Ba₈SrHf₃Ge₁₂Pt₁₆ (R3m) by ML-r2SCAN → formation enthalpy -0.9 eV atom⁻¹
CaPbS2 (P4/mmm) by ML-HSE06 with spin-orbit coupling where it matters → me* 0.17 m₀